Estimates for ideal, clean interfaces

When P63/mmc Cd(0001) on Pnnm NiSb2(101) is calculated with ML-r2SCAN+rVV10, the work of separation per unit area is 1.01 J m⁻².
We ran ML-r2SCAN+rVV10 on cubic antiperovskite Na3OCl(110) grown on cubic Li2Te(110) and found that its work of separation per unit area is 0.77 J m⁻².
We ran ML-r2SCAN+rVV10 on cubic Li2S(111) grown on trigonal Ge2As2Te5(0001) and found that its work of separation per unit area is 0.35 J m⁻².
We ran ML-r2SCAN+rVV10 on bct In(001) grown on hexagonal MoS2(0001) (remark: this method failed a lab check: work of separation) and found that its work of separation per unit area is 0.41 J m⁻².
When cubic CaS(100) grown on cubic ScAuSn(100) is calculated with ML-r2SCAN+rVV10, the work of separation per unit area is 0.71 J m⁻².
When trigonal CaZn2As2(0001) grown on cubic BaTe(100) is calculated with ML-r2SCAN+rVV10, the work of separation per unit area is 0.63 J m⁻².
When Zr(0001) deposited on NiSi(011) is calculated with ML-r2SCAN+rVV10 (remark: this method has passed no lab check, and failed one on pairs that react), the interface separation energy is 4.19 J m⁻².
When hexagonal BaAgP(0001) grown on M-GdNbO4(22-1) is calculated with ML-r2SCAN+rVV10, the work of separation per unit area is 1.09 J m⁻².
We ran ML-r2SCAN+rVV10 on P63/mmc Nb2GaC(0001) on P63/mmc Ti(10-11) and found that its work of separation per unit area is 4.59 J m⁻².
When orthorhombic BaNb2O6(010) grown on cubic pyrochlore Ca2Ta2O7(110) is calculated with ML-r2SCAN+rVV10, the work of separation per unit area is 1.13 J m⁻².
We ran ML-r2SCAN+rVV10 on oP10-CrB4(001) grown on orthorhombic TlAgTe(100) (remark: this method failed a lab check: work of separation) and found that its work of separation per unit area is 1.3 J m⁻².
We ran ML-r2SCAN+rVV10 on trigonal Er2O2Se(0001) grown on β-BaCu4S3(010) and found that its work of separation per unit area is 0.47 J m⁻².